Estimates from a network trained on simulations (not simulated directly):

According to ML-HSE06, (H3O)Y(HPO3)2 (P63mc) has a high-frequency relative permittivity of 2.46.
According to ML-r²SCAN, Ge2 In2 S3 (#17) has an electronic contribution to the dielectric constant from r2SCAN of 11.7.
At the ML-r²SCAN level, Ba2MgTi3O9 (Cc) shows an electronic contribution to the dielectric constant from r2SCAN of 4.91.
According to ML-r²SCAN, Br1 O4 Sc3 (#11) has an electronic contribution to the dielectric constant from r2SCAN of 4.11.
According to ML-r²SCAN+U and HSE06, Eu1 Mg4 Mn4 O24 Y7 (#12) has a high-frequency relative permittivity of 4.51.
At the ML-HSE06 level, Ca3Bi4O9 (R3) shows a high-frequency relative permittivity of 4.48.
According to ML-r²SCAN, YScO2S (P21/m) has a high-frequency relative permittivity of 4.88.
At the ML-r²SCAN+U and HSE06 level, Cr1 Hf1 Mg1 O12 P3 (#161) shows a high-frequency relative permittivity of 2.83.
According to ML-r²SCAN, RbBiO2 (Pbcn) has a high-frequency relative permittivity of 3.66.
At the ML-r²SCAN level, Na2 Pd1 S2 (#36) shows an electronic contribution to the dielectric constant from r2SCAN of 6.12.
At the ML-r²SCAN level, As1 Ga1 Ge8 (#44) shows a high-frequency relative permittivity of 15.7.
According to ML-HSE06, C3H3N3S3 (P-1) has a high-frequency relative permittivity of 3.50.
At the ML-r²SCAN+U and HSE06 level, Ni7Fe22O40 (C2) shows a high-frequency relative permittivity of 5.29.
At the ML-r²SCAN level, Ag2ZnGeS4 (I-4) shows an electronic contribution to the dielectric constant from r2SCAN of 6.45.
At the ML-r²SCAN level, Ba3 Nd1 O9 Ru1 Zr1 (#2) shows an electronic contribution to the dielectric constant from r2SCAN of 5.41.
At the ML-HSE06 level, Zn2ScSbO6 (R3) shows a high-frequency relative permittivity of 3.97.
At the ML-r²SCAN level, CuAlGePo4 (I-4) shows an electronic contribution to the dielectric constant from r2SCAN of 17.9.
At the ML-HSE06 level, Gd1 I9 Li2 Np1 (#164) shows a high-frequency relative permittivity of 4.23.
According to ML-r²SCAN, As1 Nb1 O5 (#9) has an electronic contribution to the dielectric constant from r2SCAN of 3.90.
At the ML-r²SCAN0 level, O12 Si3 Sr3 Tl2 (#230) shows a high-frequency relative permittivity of 3.23.
At the ML-r²SCAN level, C11H10BrN3O (#2) shows an electronic contribution to the dielectric constant from r2SCAN of 3.06.
At the ML-r²SCAN level, Ce1 La1 O2 S1 (#156) shows a high-frequency relative permittivity of 5.34.
According to ML-HSE06, Br4 Cs2 O2 Pu1 (#12) has a high-frequency relative permittivity of 3.05.
According to ML-HSE06, Fe2 Ge2 O7 (#14) has a high-frequency relative permittivity of 3.89.
According to ML-r²SCAN, Be1 Cl4 Li2 (#112) has a high-frequency relative permittivity of 2.52.
According to ML-r²SCANh, O4 Rh1 V1 (#4) has a high-frequency relative permittivity of 11.0.
At the ML-r²SCAN+U and HSE06 level, perovskite LaRhO3 shows a high-frequency relative permittivity of 7.03.
At the ML-HSE06 level, Ba3 Cu1 O4 (#15) shows a high-frequency relative permittivity of 4.16.
According to ML-HSE06, CrMoAs4SO14 (P-1) has a high-frequency relative permittivity of 3.22.
At the ML-r²SCAN level, Cu6 Mg5 S1 Se13 Sn3 (#4) shows an electronic contribution to the dielectric constant from r2SCAN of 8.5.
According to ML-HSE06, Cs2TiNb6O18 (P-3m1) has a high-frequency relative permittivity of 3.99.
According to ML-HSE06, Ca1 Hf1 In2 O6 (#146) has a high-frequency relative permittivity of 3.86.